Estimated by a model fitted to DFT

Crystal, Symmetry, Case, Theory, Remark, Result
wurtzite AlN, P63mc, (Ga_Al–Cr_i) defect complex, ML-predicted HSE06, shallow levels aren't counted, trap level E_t − E_v (1+/0) 3.82 eV
monoclinic ZrO2, P21/c, (Nb_Zr–Cl_i) defect complex, surrogate HSE06, shallow levels aren't counted, trap level E_t − E_v (3+/2+) 0.32 eV
alpha-quartz SiO2, -, (C_i–H_i) defect complex, surrogate HSE06, shallow levels aren't counted, acceptor ionization energy (0/1-) 4.53 eV
diamond cubic Si, Fd-3m, (N_Si–Li_i) defect complex, surrogate HSE06, shallow levels aren't counted, trap level E_t − E_v (1+/0) 0.01 eV